Estimates from a network trained on simulations (not simulated directly):

Within ML-r2SCAN+rVV10 with HSE06 band edges, 1L Bi2Te3 supported on CoSi2 (111) (remark: this method failed a lab check) is found to have an electron barrier of -0.57 eV.
CoGeS3 [Cc, no. 9] (at a temperature of 300 K) was studied in ML-r²SCAN, where its isotopically pure lattice thermal conductivity equals 8.8 W/(m K).
the lutetium yttrium oxide Lu3YO6 [Ia-3, no. 206] was studied in ML-r²SCAN, where its hole mass equals 3.16 m_e.
the interface between Ca2N and SiGe (100) was studied in ML-r²SCAN, where its interface energy equals -0.11 J/m².
Within ML-r²SCAN, the lanthanum rhodium silicide La3Rh4Si4 [P4/mmm, no. 123] (remark: without LO-TO splitting) is found to have a highest zone-center phonon of 366 cm-1.
Within ML-r²SCAN, the Ti–Zr antisite pair in zirconium titanium molybdenum carbide Zr2Ti3MoC4 [R3m, no. 160] (charge: 0) is found to have an energy to exchange two nearby atoms of -0.21 eV.
MgGa3As3Te [Pmn21] was studied in ML-HSEsol (remark: without LO-TO splitting), where its highest zone-center phonon equals 314 cm-1.
Within ML-r²SCAN, Ti6BeGe2 [P-62m] is found to have a resistivity at 300 K of 45.1 μΩ cm.
Within ML-r²SCAN, the (01-13) surface of TiV8Ru3 [P3m1] is found to have a surface energy of 3.08 J/m2.
Within ML-PBE0, the potassium indium niobium oxide KIn2NbO6 [R-3, no. 148] is found to have an electronic permittivity of 3.28.
amorphous Sn-Si-Ga-O (cation ratio Sn:Si:Ga = 73:14:13) was studied in ML-r2SCAN with HSE06's shift (remark: a learned potential made the glass; this method failed a lab check), where its estimated Tauc gap equals 2.58 eV.
Within ML-r2SCAN+rVV10, Sc2GeS5 [Pmmn, no. 59] is found to have an estimated band gap of 1.56 eV.
the interface between ReSi and AlN (10-10) was studied in ML-r2SCAN with HSE06 band edges (remark: this method failed a lab check), where its electron barrier equals 2.32 eV.
Within ML-r2SCAN+U, Mg2FeOsO6 [P42nm] is found to have a hole mass of 2.96 m_e.
The (20-21) facet of aluminum nitride [P63/mmc, no. 194] was studied in an ML model of the study of adsorption in HSE06+D4 (starting from r2SCAN's structures), where its adsorption energy of H by HSE06+D4 equals -0.52 eV.
the cadmium lead selenide Cd2Pb2Se3 [C2/m, no. 12] was studied in ML-r2SCAN+rVV10, where its shear modulus equals 13.8 GPa.
Within ML-r²SCAN, amorphous Si:H (54 at.% H, 2.073 g/cc) (remark: a learned potential made the glass) is found to have a static dielectric constant of 10.3.
Within ML-r2SCAN+rVV10 with HSE06 band edges, 1L h-BN supported on TaC (100) (remark: this method failed a lab check) is found to have an electron barrier of 2.00 eV.
Within ML-r²SCAN, LaS on AlAs(110) is found to have an interface energy of 0.62 J/m².
Within ML-r²SCAN, the scandium titanium molybdenum oxide Sc17TiMo3O36 [P1, no. 1] is found to have a static dielectric constant of 26.4.
Within ML-r2SCAN+rVV10, a film of CuZn (110) on Al2SiO5 (101) (remark: this method failed a lab check) is found to have a work of separation of 0.63 J/m².
Within ML-r²SCAN, the crystalline VWC2/HfO2 interface (remark: a learned potential made the glass) is found to have a unrelaxed work of separation of 1.37 J/m².
SrRuO3 (010) on Ca4Al6O13 (100) was studied in ML-r2SCAN+rVV10 with HSE06 band edges (remark: this method failed a lab check), where its electron barrier equals 2.18 eV.
Within ML-r2SCAN+rVV10, Sr4SiTeS [I212121, no. 24] is found to have a hole mass of 0.92 m_e.